# Predictions of a model fitted to DFT for materials that may not exist

W(110) on CaTiO3(001) (orthorhombic perovskite structure) by ML-r2SCAN+rVV10 with HSE06 band edges → Schottky barrier height for electrons 0.06 eV